| Crystal | Symmetry | System | Theory | Remark | Result |
|---|---|---|---|---|---|
| SnSb2O7 | C2/c | (11-1)-oriented surface | ML-r²SCAN | - | E_vac − E_VBM 7.7 eV |
| monolayer germanium monosulfide contacted by 1T-TaS2 | - | - | ML-r2SCAN+rVV10 with HSE06 band edges | this method failed a lab check | Ec − EF at the interface 1.9 eV |
| La5Si3/SiGe (110) | - | - | ML-r²SCAN | - | interface energy per unit area -0.2 J m-2 |
| Ga2Al2As2O9 | Pbam | Ge on As's site | ML-HSE06 | further charges may be stable | charge-state transition level (+/0) referenced to the VBM 1.2 eV |
| Li8CdTl3 | Cm | (001)-oriented surface | ML-r²SCAN | - | vacuum work function 3.3 eV |
| P42/mnm cobalt(II) fluoride (100) on a R3c lithium tantalate (11-20) substrate | - | - | ML-r2SCAN+rVV10 | this method failed a lab check | ideal work of separation (W_sep) 2.2 J m-2 |
| Hf2CP | Amm2 | - | ML-revTPSS | - | predicted electronic band gap 0.0 eV |
| amorphous Ge30Sb17S26Se27 | - | - | ML-r2SCAN+rVV10 | a learned potential made the glass | formation energy relative to the pure elements -0.2 eV per atom |
| La4S5 | I4/m | (121)-oriented surface | ML-r²SCAN | - | vacuum work function 2.5 eV |
| Hf2ZrO6 | P42/mnm | - | ML-r²SCAN | - | shear modulus G 105 GPa |
| melt-quenched amorphous silicon yttrium aluminum oxide (Y/(Si+Y+Al) = 0.4, Al/(Si+Y+Al) = 0.15) | - | - | ML-r²SCAN | a learned potential made the glass | zero-frequency dielectric constant 10 |
| Cd8Te7Se | F-43m | Se migration by the interstitial mechanism, path: the easiest | ML-HSE06 on a learned potential's paths | - | migration barrier 0.5 eV |
| Al20Cu16PdRu3O40 | R-3m | - | ML-r²SCAN | - | bulk modulus 196 GPa |
| Li2GdTmSn2 | Pmmm | - | ML-r²SCAN | - | Drude plasma energy ħΩ_p 1.8 eV |
| C16H6O8Pb2 | C2/m | Cl_O defect | ML-r2SCAN+rVV10 with HSE06 band edges | further charges may be stable | charge-state transition level (+/0) referenced to the VBM 2.1 eV |
| Ca4TaO4 | P4/nmm | Ta and Ca on each other's sites, charge: 0 | ML-r²SCAN | - | defect formation energy E_form of a closely spaced antisite pair 3.5 eV |
| Sr2Y4ZnSiRu2O15 | C2/c | at 300 K | ML-r²SCAN | - | kL (no isotope scattering) 2.1 W/mK |
| Fr2NbOF5 | I4mm | - | ML-r²SCAN | - | static dielectric constant 7 |
| Ba4TiMn3S4O24 | P21/m | - | ML-r2SCAN+U | - | electron band mass 15 m0 |
| AlAs0.5Sb0.5/Al0.5Ga0.5As0.25Sb0.75 on a (001) GaSb substrate | - | - | ML-HSE06 + spin-orbit coupling | this method failed a lab check | valence band step from the second layer to the first layer -0.3 eV |
| CuTiTeO | I212121 | - | ML-HSE06 | - | predicted electronic band gap 0.1 eV |
| Fm-3m rubidium selenide (110) on a Pm-3m Na3OCl (100) substrate | - | - | ML-r2SCAN+rVV10 | this method failed a lab check | ideal work of separation (W_sep) 0.5 J m-2 |
| melt-quenched amorphous SiBZrON (15.8 at.% Si, 15 at.% B, 8.7 at.% Zr, 38.7 at.% O and 21.8 at.% N) | - | - | ML-r²SCAN | a learned potential made the glass | zero-frequency dielectric constant 8 |
| Mg3CrN3 | P63/mmc | - | ML-HSE06 | - | predicted electronic band gap 1.4 eV |